Output of a DFT surrogate for known or invented materials (not calculations).

Calculations on PbMnCa4S4O12 (P-1, #2) with ML-r²SCAN yield a lead of parallel spins over the best other order of -5 meV per magnetic atom. With ML-r2SCAN+U, we obtain for Cr9Ga3CaO19 (P63/mmc, #194) a lead of parallel spins over the best other order of -51 meV per magnetic atom. With ML-r²SCAN, we obtain for FeBa (Pm-3m, #221) a lead of parallel spins over the best other order of -21 meV per magnetic atom. With ML-r²SCAN, we obtain for Mn2AsTe (I-42d) a lead of parallel spins over the best other order of 47 meV per magnetic atom. Calculations on PuIr3O8 (C2/m) with ML-r2SCAN+U yield a lead of parallel spins over the best other order of -2 meV per magnetic atom. With ML-r²SCAN, we obtain for Ag6Co21Y2 (Fm-3m, #225) a lead of parallel spins over the best other order of 50 meV per magnetic atom. With ML-r²SCAN, we obtain for Ga2Cu2O7 (Fd-3m, #227) a lead of parallel spins over the best other order of -1 meV per magnetic atom. Calculations on NiGeS3 (R-3) with ML-HSE06 yield a lead of parallel spins over the best other order of -24 meV per magnetic atom. Calculations on Fe2BaGe2 (Pm, #6) with ML-r²SCAN yield a lead of parallel spins over the best other order of -93 meV per magnetic atom. With ML-r2SCAN+U, we obtain for Zn2Cu3O5 (P42/mmc, #131) a lead of parallel spins over the best other order of -39 meV per magnetic atom. Calculations on Y2FeSbO7 (Imma) with ML-r²SCAN yield a lead of parallel spins over the best other order of -83 meV per magnetic atom. With ML-r²SCAN, we obtain for Rh3NiIn6 (C2/m, #12) a lead of parallel spins over the best other order of -1 meV per magnetic atom. Calculations on TiMn2NiO6 (R3, #146) with ML-r2SCAN+U yield a lead of parallel spins over the best other order of -22 meV per magnetic atom. Calculations on VMg15C8 (P3m1, #156) with ML-PBEsol yield a lead of parallel spins over the best other order of 1 meV per magnetic atom. With ML-r²SCAN, we obtain for MnMgB4Se8 (P-4, #81) a lead of parallel spins over the best other order of -8 meV per magnetic atom. Calculations on Rh3NiSr2 (R-3m, #166) with ML-r²SCAN yield a lead of parallel spins over the best other order of 0 meV per magnetic atom.